These calculated values have been blurred a little, so none is exact.

Going by approximate r²SCAN (VASP, on a learned potential's structure, coarse mesh), the segregation energy normalised per defect for a Σ3(112) grain boundary in Ir with S in hole 1 should be about -1.0 eV.
The electron SBH shift for B for Si in plane 2 (site 5, with 4 Si as neighbours) at a contact of amorphous Ti0.50Si0.50 on Si, wide sample 6, according to approximate HSE06 (Ansatz, unrelaxed), is about 0.3 eV.
As for the interface of In0.375Ga0.625Sb with Al0.875Ga0.125Sb, pseudomorphic on Al0.875Ga0.125Sb(001), the conduction-band offset (Al0.875Ga0.125Sb minus In0.375Ga0.625Sb) with approximate HSE06 with spin–orbit coupling comes out at about 0.76 eV.
The valence-band offset (KNbO3 minus KTa0.5Nb0.5O3) that approximate dielectric-dependent hybrid with spin–orbit coupling assigns to the interface of KNbO3 with KTa0.5Nb0.5O3, pseudomorphic on SrTiO3(001) is -0.15 eV.
The approximate r²SCAN+rVV10 with HSE06 band edges result for the conduction-band offset (PbTiO3 minus CdZnTe2) of the tetragonal PbTiO3 (100)/tetragonal CdZnTe2 (001) [zincblende (100)] heterointerface is -0.3 eV.
Turning to the hexagonal BN (0001)/hexagonal WSe2 (0001) heterointerface, the approximate r²SCAN+rVV10 with HSE06 band edges valence-band offset (BN minus WSe2) amounts to about -1.2 eV.
